crystal & symmetry & method & adsorption energy of H by r2SCAN [eV] \\
\hline
(110)-oriented In$_3$Sc$_2$ surface & Cmce, no. 64 & ML-r²SCAN & -0.6 \\
(10$\bar{1}$1)-oriented Chevrel phase Mo$_6$CdSe$_8$ surface & - & ML-r²SCAN & 0.2 \\